V₂Fe₈Mo₃O₂₅(100) surface in Fmm2, no. 42 by ML-r2SCAN+U -> offset of occupied surface levels above the VB edge 0.194 eV
RbBiMnI₆(21̄1̄2) surface in P312, no. 149 by ML-r2SCAN+U+rVV10 -> offset of occupied surface levels above the VB edge 0.274 eV